# Output of a DFT surrogate for possibly hypothetical materials (not simulated directly)

ML-DFT-r2SCAN predicts that TiV5Zn2 (P-4m2, No. 115) has a R(450 nm) of 56 %.
ML-DFT-r2SCAN predicts that Ga2Ge3Sr3 (Cmcm, No. 63) has a R(633 nm) of 44 %.
ML-r2SCAN+rVV10 gives Ag4Ca3O3S6Sn2 (Pmm2, No. 25) a mdh* of 1.4 m_e.
ML-r2SCAN+rVV10 predicts that the interface between Cu(001) and MoB2(10−14) (rhombohedral MoB2 structure) has an interlayer distance at the interface of 1.7 angstrom.